ML-r²SCAN gives Pd₆BiSe₂ (space group I4mm, tetragonal) a resistivity at 300 K of 63 μΩ cm.
ML-r²SCAN gives SrScIn (space group P4/nmm, tetragonal) a resistivity at 300 K of 93 μΩ cm.
ML-PBEsol + SOC gives Y6ZnS5 (space group C2/m) a resistivity at 300 K of 29.0 μΩ cm.
ML-r²SCAN predicts that Fe₆P₅ (space group C2/m, monoclinic) has a resistivity at 300 K of 96 μΩ cm.